Task: estimate the ML-r²SCAN+rVV10 with HSE06 band edges result for Br on O's site in La2CoMnO6 in R-3 (remark: further charges may be stable).
Answer: (0/1+) CTL above the VBM 2.11 eV